Crystal & Functional & Remark & Electron injection barrier [eV] \\
\hline
amorphous Al0.8Ti0.2O1.6 on 4H-SiC & ML-r2SCAN with hybrid band edges & a learned potential made the glass; this method failed a lab check & 0.50 \\
amorphous SixGe1−xO2 (x = 0.6)/Si & ML-r2SCAN with hybrid band edges & a learned potential made the glass; this method failed a lab check & 2.04 \\
amorphous Er0.7Ga0.3O1.29N0.14/Ge & ML-r2SCAN with hybrid band edges & a learned potential made the glass; this method failed a lab check; 4f levels left out & 2.03 \\
amorphous B0.7In0.3O1.5/4H-SiC & ML-r2SCAN with hybrid band edges & a learned potential made the glass; this method failed a lab check & 0.01 \\
amorphous Y2Si2O7/single-layer WS2 & ML-r2SCAN with hybrid band edges & a learned potential made the glass; this method failed a lab check & 2.55 \\
amorphous Sm0.8Al0.2O1.5/single-layer WSe2 & ML-r2SCAN with hybrid band edges & a learned potential made the glass; this method failed a lab check; 4f levels left out & 2.61 \\
amorphous La0.6Sc0.4O1.5/GaN & ML-r2SCAN with hybrid band edges & a learned potential made the glass; this method failed a lab check & 1.73 \\
amorphous HfxZr1−xO2 (x = 0.8)/InGaAs2 & ML-r2SCAN with hybrid band edges & a learned potential made the glass; this method failed a lab check & 2.75 \\
amorphous HfxTi1−xTe2 (x = 0.7)/single-layer MoSe2 & ML-r2SCAN with hybrid band edges & a learned potential made the glass; this method failed a lab check & 1.07 \\
amorphous Hf0.8Al0.2O1.16N0.5 on GaN & ML-r2SCAN with hybrid band edges & a learned potential made the glass; this method failed a lab check & 1.23 \\
amorphous Y0.9Ge0.1O1.55/InAs & ML-r2SCAN with hybrid band edges & a learned potential made the glass; this method failed a lab check & 3.13 \\
amorphous Zn2Sc2O5/GaN & ML-r2SCAN with hybrid band edges & a learned potential made the glass; this method failed a lab check & 0.69 \\
amorphous B0.7Pr0.3O1.5/InAlAs2 & ML-r2SCAN with hybrid band edges & a learned potential made the glass; this method failed a lab check; 4f levels left out & 2.72 \\
amorphous P0.5B0.5O1.71N0.19/4H-SiC & ML-r2SCAN with hybrid band edges & a learned potential made the glass; this method failed a lab check & 4.20 \\
amorphous Al0.8Sc0.2O0.91N0.39 on monolayer WS2 & ML-r2SCAN with hybrid band edges & a learned potential made the glass; this method failed a lab check & 1.80 \\
amorphous Ta0.7P0.3O2.5/GaN & ML-r2SCAN with hybrid band edges & a learned potential made the glass; this method failed a lab check & 1.65 \\
amorphous Er2Hf2O7/GaN & ML-r2SCAN with hybrid band edges & a learned potential made the glass; this method failed a lab check; 4f levels left out & 1.70 \\
amorphous Zr0.9Ta0.1O1.76N0.2 on 4H-SiC & ML-r2SCAN with hybrid band edges & a learned potential made the glass; this method failed a lab check & 0.04 \\
amorphous Ta0.7La0.3O2.2/InGaAs2 & ML-r2SCAN with hybrid band edges & a learned potential made the glass; this method failed a lab check & 2.41 \\
amorphous Al0.6Zn0.4O1.3/GaSb & ML-r2SCAN with hybrid band edges & a learned potential made the glass; this method failed a lab check & 1.24 \\
amorphous La0.6P0.4O1.9 on Si & ML-r2SCAN with hybrid band edges & a learned potential made the glass; this method failed a lab check & 2.88 \\
amorphous Al0.8Er0.2O1.5/GaAs & ML-r2SCAN with hybrid band edges & a learned potential made the glass; this method failed a lab check; 4f levels left out & 2.21 \\
amorphous Ca0.6Zr0.4O1.4/single-layer WS2 & ML-r2SCAN with hybrid band edges & a learned potential made the glass; this method failed a lab check & 3.02 \\
amorphous Zr2Tm2O7/4H-SiC & ML-r2SCAN with hybrid band edges & a learned potential made the glass; this method failed a lab check; 4f levels left out & 0.34 \\
amorphous Ba0.6Zr0.4O1.4/Si & ML-r2SCAN with hybrid band edges & a learned potential made the glass; this method failed a lab check & 1.34 \\
amorphous Hf0.6La0.4O1.8 on GaAs & ML-r2SCAN with hybrid band edges & a learned potential made the glass; this method failed a lab check & 2.09 \\
amorphous Ho2O3 on GaN & ML-r2SCAN with hybrid band edges & a learned potential made the glass; this method failed a lab check; 4f levels left out & 1.23 \\
amorphous Nb0.7Ti0.3O2.35 on GaN & ML-r2SCAN with hybrid band edges & a learned potential made the glass; this method failed a lab check & 0.75 \\
amorphous Pr0.8Sr0.2O1.4 on GaSb & ML-r2SCAN with hybrid band edges & a learned potential made the glass; this method failed a lab check; 4f levels left out & 1.92 \\
amorphous Be0.5Ti0.5O0.91N0.39/GaN & ML-r2SCAN with hybrid band edges & a learned potential made the glass; this method failed a lab check & 0.45 \\
amorphous Sm0.7Zr0.3O1.65/4H-SiC & ML-r2SCAN with hybrid band edges & a learned potential made the glass; this method failed a lab check; 4f levels left out & 0.02 \\
amorphous Lu0.7Ti0.3O1.65/Si & ML-r2SCAN with hybrid band edges & a learned potential made the glass; this method failed a lab check & 1.28 \\